Machine-learning estimates, not calculations

compound	theory	remark	work of separation [J/m²]
ZnAl₂S₄(110) (Fd-3m)/BaSrTi₂O₆(100) (I4mm) [perovskite (110)]	estimated r2SCAN+rVV10	-	0.7
MgB₂(10-10) (P6/mmm)/Dy(0001) (P6₃/mmc)	estimated r2SCAN+rVV10	-	4.4
Ce(001)/B-terminated CuAl2-type Ta₂B(001)	estimated r2SCAN+rVV10	this method has passed no lab check, and failed one on pairs that react	3.5
TaB₂(10-11) (P6/mmm)/HfB₂(0001) (P6/mmm)	estimated r2SCAN+rVV10	-	5
As(0001) (R-3m)/Te₃SeO₈(001) (P-1)	estimated r2SCAN+rVV10	this method failed a lab check: work of separation	0.2
Rh₂P(110) (Fm-3m)/Ti₅Si₃(10-11) (P6₃/mcm)	estimated r2SCAN+rVV10	-	3.9
LaSn₃(110) (Pm-3m)/Al₂O₃(01-12) (R-3c)	estimated r2SCAN+rVV10	this method failed a lab check: work of separation	0.8
Nb₃Te(111) (Pm-3n)/Cu(110) (Fm-3m)	estimated r2SCAN+rVV10	-	3.9
VH₂(110) (Fm-3m)/NaF(100) (Fm-3m)	estimated r2SCAN+rVV10	this method failed a lab check: work of separation	0.5
TbZn(111) (Pm-3m)/CdSe(0001)B (P6₃mc)	estimated r2SCAN+rVV10	this method failed a lab check: work of separation	2.5
Ag₂F(10-10) (P-3m1)/ScS(100) (Fm-3m)	estimated r2SCAN+rVV10	-	2
Ce(111)/orthorhombic perovskite-type CaTiO₃(100)	estimated r2SCAN+rVV10	this method failed a lab check: a work of adhesion's change between two substrates	2
HfSi₂(001) (Cmcm)/Ba₄As₂O(001) (I4/mmm)	estimated r2SCAN+rVV10	this method failed a lab check: work of separation	0.9
Ag₃Sn(001) (Pmmn)/BaMg₂Sb₂(10-11) (P-3m1)	estimated r2SCAN+rVV10	this method failed a lab check: work of separation	0.8
Ni₃Si(110) (Pm-3m)/Ir₃Ge₇(110) (Im-3m)	estimated r2SCAN+rVV10	-	3.7
ZrRu(110) (Pm-3m)/ZnSnSb₂(110) (I-42d)	estimated r2SCAN+rVV10	this method failed a lab check: work of separation	2.2